ML-DFT-r2SCAN gives LiAlSi4C8 (space group C2/m) a mean electron effective mass of 0.5 electron masses.

ML-r²SCAN+rVV10 with HSE06 band edges predicts that Sc2O2S(0001) on an AgScO2(0001) substrate has a valence offset (film less substrate) of -1.9 eV.

ML-r²SCAN+rVV10 predicts that In2Si2Se (space group P-1) has a formation energy of -0.2 eV per atom.

an ML model of a learned potential gives amorphous silicon lanthanum scandium oxynitride (La/(Si+La+Sc) = 0.31, Sc/(Si+La+Sc) = 0.24, N/(N+O) = 0.31) a density of 4.4 g/cm³.

ML-DFT-HSE06 predicts that a neutral Vac_O center in sodium scandium tantalum oxide (Na6ScTaO8) (space group P2) (O-rich) has a formation energy of 0.5 eV.

ML-r²SCAN+rVV10 predicts that Fm-3m Pd(100) on R-3m RbNdO2(0001) (remark: this method failed a lab check) has a work of separation of 0.5 J/m².

ML-r²SCAN with hybrid band edges predicts that amorphous Nb0.8Y0.2O2.3 on a GaN substrate (remark: a learned potential made the glass; this method failed a lab check) has an electron barrier of 0.9 eV.

ML-r²SCAN+rVV10 predicts that cesium lanthanum gallium iodide (CsLaGa4I8) (space group P21/m) has a shear modulus of 7 GPa.

ML-r²SCAN and r²SCAN+rVV10 gives strontium magnesium cadmium arsenide (Sr4MgCdAs4) (space group Pca21) an electronic permittivity of 8.

ML-DFT-HSE06 predicts that AgAl2VO6 (space group C2/c) has an estimated band gap of 3.9 eV.

ML-HSE06 with spin-orbit coupling where it matters, averaged at 300 K, over all directions predicts that magnesium silver telluride (MgAg2Te2) (space group C2/c) has a mean hole mass in HSE06 of 0.4 mₑ.

ML-DFT-HSE06 predicts that a N_O center in C16H16O5S (space group P-1) (remark: further charges may be stable) has a transition level above valence band (+1/0) of 0.4 eV.

ML-r²SCAN+rVV10 gives CdAuO(OH)2F (space group Cm) a shear modulus of 20 GPa.

ML-r²SCAN+rVV10 gives the interface between Re(0001) and CuAl2-type W2B(101) (remark: this method failed a lab check) a work of separation of 5.5 J/m².

ML-r²SCAN+rVV10 predicts that the (112) surface of RbLiHfS3 (space group Cmcm) has an ionization potential of 5.3 eV.

ML-RPBE gives the (100) surface of V11Sb8 (space group Pnma) an adsorption energy of OH by RPBE of -1.4 eV.